Predictions of a model fitted to DFT for materials that may not exist (not simulated directly):

With ML-DFT-r2SCAN, we obtain for Al3Cu2NiRhZn (R3m, No. 160) a shear modulus μ of 55 GPa.